# Machine-learning estimates (not calculations)

ML-HSE06 run on barium tin oxide BaSn2O3 in P-3 finished: estimated VBM–CBM gap = 2.13 eV
ML-r²SCAN run on barium nickel oxide Ba3NiO4 in R3c finished: clamped-ion dielectric permittivity ε(∞) = 4.44
ML-r²SCAN+rVV10 run on Y(0001)/LaScO3(010) stack (remark: this method failed a lab check) finished: interfacial cleavage energy = 2.43 J/m²
ML-r²SCAN with HSE06's shift run on Zr0.86Y0.14O1.76N0.11 glass (remark: a learned potential made the glass; this method failed a lab check) finished: estimated band gap energy by the Tauc method = 4.21 eV
ML-r²SCAN run on calcium rhodium phosphide Ca3Rh2P3 in Cmcm finished: estimated VBM–CBM gap = 0.00 eV
ML-r²SCAN run on Ir3Ca–ZrO2 interface (remark: a learned potential made the glass; this method failed a lab check) finished: effective work function = 3.83 eV
ML-r²SCAN run on titanium aluminum boride Ti3AlB8 in P-6m2 finished: incompressibility = 231 GPa
ML-r²SCAN run on intermetallic CaAg2(011) slab in Imma finished: work function = 3.09 eV